Estimates for ideal, clean interfaces

[ML-r2SCAN+rVV10] AlSb(110) [F-43m] with a TiAl(001) [P4/mmm] overlayer (remark: this method failed a lab check: work of separation): work of separation = 2.64 J/m²
[ML-r2SCAN+rVV10] P63/mcm Zr5Ge3(10-10) on Fm-3m Ir2P(110): work of separation = 4.39 J/m²
[ML-r2SCAN+rVV10] I-4 Ni3P(110) on Pm-3m ZrRu(100): work of separation = 3.89 J/m²
[ML-r2SCAN+rVV10] BaTiO3(100) [P4mm] with a Cr(110) [Im-3m] overlayer (remark: this method failed a lab check: work of separation): work of separation = 2.45 J/m²
[ML-r2SCAN+rVV10] GaAs(110) [F-43m] with a LaMg(100) [Pm-3m] overlayer (remark: this method failed a lab check: work of separation): work of separation = 2.04 J/m²
[ML-r2SCAN+rVV10] MoO2(100) [P21/c] with a ScPt3(111) [Pm-3m] overlayer: work of separation = 2.46 J/m²
[ML-r2SCAN+rVV10] Al(001) on Sc2O3(110) (bixbyite structure) (remark: this method failed a lab check: a work of adhesion's change between two substrates): work of separation = 1.1 J/m²
[ML-r2SCAN+rVV10] BiSe2(100) [C2/m] with a Cr2AlC(0001) [P63/mmc] overlayer (remark: this method failed a lab check: work of separation): work of separation = 3.07 J/m²
[ML-r2SCAN+rVV10] TaB2(0001) [P6/mmm] with an IrO2(100) [P42/mnm] overlayer: work of separation = 5.33 J/m²
[ML-r2SCAN+rVV10] HgCdO2(11-1) [C2/m] with a Nb5Si3(110) [I4/mcm] overlayer (remark: this method failed a lab check: work of separation): work of separation = 4 J/m²
[ML-r2SCAN+rVV10] Ga2O3(10-11) [R-3c] with a Zr2Ni(110) [I4/mcm] overlayer (remark: this method failed a lab check: work of separation): work of separation = 3.98 J/m²
[ML-r2SCAN+rVV10] Au(111) on CaMoO4(112) (scheelite type) (remark: this method failed a lab check: a work of adhesion's change between two substrates): work of separation = 0.45 J/m²